Machine-learned estimates follow: all values approximate what the named method would give, and none is a calculation or measurement. Some random noise has been added.

System: one copper atom in an interstitial position placed at the a-Nb0.9Ti0.1O2.45-on-SiGe(001) interface (remark: an idealized interface; a learned potential made the glass); functional: surrogate r2SCAN meta-GGA; dopant segregation energy (positive if the dopant prefers the semiconductor interior to every interface site): 0.02 eV.
With surrogate r2SCAN meta-GGA, the dopant segregation energy (best interface site relative to the semiconductor interior, negative if the interface is preferred) for an extra niobium atom between lattice sites at the plane of contact between TiAl and Si(111) (remark: an idealized interface) is about -2.1 eV.
The surrogate r2SCAN meta-GGA energy of segregation (dopant at the optimal interface site minus dopant in the semiconductor) for an extra chlorine atom between lattice sites at the interface between Ga and Si(001) (remark: an idealized interface) is -4.27 eV.
Applied to an interstitial zirconium atom attached to a monovacancy with four Sn substituted in its first shell in diamond-cubic Ge (Fd-3m) (remark: all defects neutral), surrogate HSE06 hybrid DFT gives the incremental interstitial binding energy as 1.97 eV.
In this work, the work of separation (relaxed, with the impurity staying on whichever surface gives the lower energy) for Pt(111) in contact with La2O3(0001) across an interface containing 9.6 atoms/nm² of boron (remark: not checked against measurements) at the surrogate r2SCAN meta-GGA level is about 2.05 J/m^2.
The surrogate r2SCAN meta-GGA result for the best-site segregation energy of bismuth on the Si sublattice at an interface site in the ScPt3 (relaxed from COD 1523300)/Si(001) stack (remark: an idealized interface) is -0.6 eV.
As for the complex formed when the Ag_i defect joins a vacancy decorated with two Al on adjacent substitutional sites in diamond-cubic Ge (Fd-3m), the attachment energy (one extra neutral interstitial joining a neutral cluster, positive if bound) with surrogate HSE06 hybrid DFT comes out at 2.96 eV.
For a system consisting of the Au(111)/B-terminated ReB2(0001) boundary decorated with nitrogen at a dose of 1.4e15 cm^-2 (remark: this method has passed no lab check, and failed one on pairs that react), the surrogate r2SCAN+rVV10 relaxed work of separation (impurity left on the energetically preferred surface) is 0.5 J/m^2.
The entry for the complex formed by Mo in an interstitial position and a Mn substitutional in diamond-cubic Ge records the surrogate HSE06 hybrid DFT binding energy (positive if they attract) (between neutral defects) as about 2.6 eV.
At the surrogate HSE06 hybrid DFT level, the interstitial binding energy (relative to the existing neutral cluster and a distant neutral interstitial, positive if bound) for the zirconium interstitial attached to a single Ga4V defect in elemental silicon-I is 2.0 eV.
The work of adhesion (energy per area to part the interface into relaxed surfaces, leaving the impurity where the energy is lower) that surrogate r2SCAN+rVV10 assigns to a layer of Ba(110) on a substrate of ThO2(111) with fluorine at a dose of 5.8e14 cm^-2 sandwiched between them (remark: this method failed a lab check: a work of adhesion's change between two substrates) is 0.8 J/m^2.
Density functional theory with surrogate r2SCAN meta-GGA puts the segregation energy for an extra niobium atom between lattice sites at the interface of TaNi3 on Si(001) (remark: an idealized interface) at about -2.8 eV.
The short answer is that the surrogate HSE06 hybrid DFT pair binding energy for neutral pair from neutral constituents (> 0 is attractive) for a nearest-neighbor Se_Si–Sr_Si pair in zinc-blende SiGe (compositionally ordered alloy) is 1.7 eV.
For the binding energy (positive if they attract) (between neutral defects) of the (Li_Si + S_Si) complex in zinc-blende Si0.5Ge0.5 (F-43m, an ordered alloy), surrogate HSE06 hybrid DFT yields 2.03 eV.
In the case of the Te_Si substitutional defect at the boundary between Si(001) and a film of Sn (white tin) (remark: an idealized interface), the interface segregation energy (referenced to the dopant inside the semiconductor, negative if the best interface site attracts it) from surrogate r2SCAN meta-GGA is -1.8 eV.
Here the segregation energy for the O_i defect at the interface of YGa (relaxed from COD 2310244) on Ge(001) (remark: an idealized interface) is given by surrogate r2SCAN meta-GGA as about -3.2 eV.
Note that the surrogate HSE06 hybrid DFT E<sub>bind</sub> (neutral pair from neutral constituents, positive if bound) for the Si-C pair (Si<sub>O</sub>–C<sub>i</sub>) in rhombohedral AlLaO<sub>3</sub> (R-3c) is 3.2 eV.
